Estimates for ideal, clean interfaces

{"compound": "RuB2 (001) [Pmmn] grown on Sn (100) [I4_1/amd]", "method": "ML-r²SCAN+rVV10", "ideal work of separation (W_sep) [J/m^2]": 2.8}